Output of a DFT surrogate for possibly hypothetical materials (not simulated directly).

With ML-r2SCAN+rVV10 with HSE06 band edges, we obtain for Cmc21 Bi2GeO5(110) on P42/mnm MnF2(110), fit 2 a valence offset (film less substrate) of -0.54 eV.
Calculations on 4H-SiC with a N$_{2}$O$_{5}$ overlayer with ML-r2SCAN with hybrid band edges (remark: a learned potential made the glass; this method failed a lab check) yield an electron barrier of 2.10 eV.
Calculations on arsenic-selenium-sulfur glass (39 at.% As, 38 at.% Se and 23 at.% S) with an ML model of a learned potential yield a density of 3.78 g/cm³.
With ML-r2SCAN meta-GGA, we obtain for Zr$_{2}$Hf$_{3}$Si$_{4}$ (space group P4$_{1}$2$_{1}$2, No. 92) a shear modulus of 102 GPa.
Calculations on Ba$_{2}$ZnSb$_{2}$ (010) (Ibam) covered by ZrSi$_{2}$ (010) (Cmcm) with ML-r2SCAN+rVV10 with HSE06 band edges (remark: this method failed a lab check) yield an electron barrier of 0.24 eV.
With ML-HSE06 on a learned potential's paths, we obtain for V$_{\mathrm{H}}$ migration in C$_{5}$H$_{11}$NO$_{2}$S (space group P1, No. 1) (ion charge: 2, path: the easiest) a migration barrier of 0.52 eV.
With ML-r2SCAN+U and HSE06, we obtain for NiMg$_{2}$TeO$_{6}$ (space group C2/c, No. 15) an electronic permittivity of 3.37.
With ML-r2SCAN+rVV10, we obtain for the (01$\bar{1}$) facet of RbW$_{2}$F$_{12}$ (space group P$\bar{1}$, No. 2) (from the bulk band edges) an ionization potential of 6.66 eV.
With an ML model of a learned potential, we obtain for amorphous Al61As39 oxide a density of 3.30 g/cm³.
Calculations on N on Ge's site in CaGeO3 (space group I41/a) with ML-HSE06 hybrid DFT (remark: further charges may be stable) yield a transition level above valence band (+1/0) of 2.44 eV.
With ML-r2SCAN meta-GGA, we obtain for NbScPr$_{2}$O$_{7}$ (space group Imma, No. 74) a mean electron mass of 1.58 electron masses.
Calculations on Si-Al-Sr-La-O glass (cation ratio Si:Al:Sr:La = 71:15:7:7) with ML-r2SCAN+rVV10 (remark: a learned potential made the glass) yield a density of 2.83 g/cm³.
Calculations on BaSnO$_{3}$ (100) (Pm$\bar{3}$m) covered by HoAs (100) (Fm$\bar{3}$m), fit 2 with ML-r2SCAN+rVV10 with HSE06 band edges (remark: this method failed a lab check; 4f levels left out) yield an electron barrier of -0.50 eV.
Calculations on Na$_{3}$PaF$_{8}$ (112) (I4/mmm) deposited on CuAlS$_{2}$ (110) (I$\bar{4}$2d), fit 2 with ML-r2SCAN+rVV10 (remark: this method failed a lab check) yield a work of separation of 0.73 J/m².
With ML-r2SCANh, we obtain for AcLaO$_{2}$Se (space group I4mm, No. 107) (remark: without LO-TO splitting) a top optical phonon of 429 cm⁻¹.
With ML-r2SCAN+rVV10, we obtain for Ta-Ti-Bi-W-O glass (cation ratio Ta:Ti:Bi:W = 70:13:9:8) (remark: a learned potential made the glass) a formation energy of -2.89 eV/atom.